Estimates from a network trained on simulations for real and hypothetical materials (not calculations)

Q: What does ML-r²SCAN give for the (010) surface of calcium tetraboride (CaB4) (Pnma)?
A: The vacuum work function is 3.6 eV.

Q: What does ML-r²SCAN give for LaGa2 on a CdZnTe2(110) substrate?
A: The interface energy is -0.2 J/m².

Q: What does ML-HSE06 with spin–orbit coupling give for the Ga0.625Al0.375Sb/CdS interface grown on GaAs(001) (remark: this method failed a lab check)?
A: The valence band offset (Al0.375Ga0.625Sb relative to CdS) is 2.2 eV.

Q: What does an ML model of the study of adsorption in HSE06+D4 (starting from r²SCAN's structures) give for a (102)-oriented CuYAs2 surface (P4/nmm)?
A: The E_ads(H) from HSE06+D4 is -0.3 eV.

Q: What does ML-r²SCAN give for a-(Al2O3)0.577(Ta2O5)0.225(SiO2)0.198 (remark: a learned potential made the glass)?
A: The predicted Eg including tail states is 3.9 eV.

Q: What does ML-HSE06 give for CrSc3O6 (R-3)?
A: The high-frequency dielectric constant ε∞ is 4.1.

Q: What does ML-r²SCAN give for a-(Ta2O5)0.54(B2O3)0.28(Al2O3)0.18 (remark: a learned potential made the glass)?
A: The dielectric constant κ (static) is 11.

Q: What does ML-r²SCAN+D3 give for a-Ge10Te73Se17 (remark: a learned potential made the glass)?
A: The formation energy is 0.1 eV per atom.

Task: estimate the ML-r²SCAN+rVV10 with HSE06 band edges result for a TaO2(100)/hexagonal Si3N4(10-10) Schottky contact (remark: this method failed a lab check).
Answer: barrier height ΦBn 3.5 eV

Q: What does ML-r²SCAN+rVV10 give for the MgSe(100)/X1-Sm2SiO5(10-1) interface (remark: this method failed a lab check)?
A: The work of separation W_sep is 0.9 J/m².

Task: estimate the ML-r²SCAN+rVV10 with HSE06 band edges result for a MoC(10-10)/SrS(100) Schottky contact (remark: this method failed a lab check).
Answer: barrier height ΦBn 1.7 eV

Task: estimate the ML-r²SCAN+U result for GaMnFrF6 (Imma).
Answer: me* 0.5 m_0

Q: What does ML-r²SCAN and r²SCAN+rVV10 give for SrY2Se4 (Cmcm)?
A: The static εr is 17.

Q: What does ML-r²SCAN+rVV10 give for the SrN6(011)/NaF(100) interface (remark: this method failed a lab check)?
A: The work of separation W_sep is 0.3 J/m².

Task: estimate the ML-HSE06 result for CsBeH3 (C2/m).
Answer: predicted bandgap 5.2 eV

Q: What does ML-r²SCAN+rVV10 give for a-(WO3)0.816(B2O3)0.117(MgO)0.067 (remark: a learned potential made the glass)?
A: The gravimetric density is 4.9 g/cm³.